Approximate values from a learned model for known or invented materials (not calculations):

We ran ML-r2SCAN+rVV10 on MgPd2Si [Pnma, orthorhombic] and found that its minimum plasma frequency is 3.76 eV.
When Nb2PtCu [Cmmm, orthorhombic] is calculated with ML-DFT (r2SCAN), the interband ε2 at 1.25 eV is 35.6.
We ran ML-r2SCAN+rVV10 on Mg2La2Se3S2 [P-3m1] (at 300 K) and found that its percentage contribution of four-phonon processes to the scattering of heat-carrying phonons is 10.2.
We ran ML-DFT (r2SCAN) on Y2PaGe3Cl12 [Cm, monoclinic] and found that its F_vib(1000 K) is -455 meV atom⁻¹.
We ran ML-r2SCAN + spin-orbit coupling on Tm6UO12 [R-3, rhombohedral] and found that its energy separation of the spin-split valence bands is 0.00 meV.
When LiSrF3 [P6_322, hexagonal] is calculated with ML-r2SCAN shifted to the HSE06 gap, the energy at which direct absorption first reaches 1 per micrometre is 9.21 eV.
When ScPO3 [C2/c] is calculated with ML-DFT (r2SCAN), the F_vib(1000 K) is -171 meV atom⁻¹.
When Cr5Ga5Co2B12O36 [P-1, triclinic] is calculated with ML-DFT (r2SCAN), the mass per unit volume is 4.52 g/cc.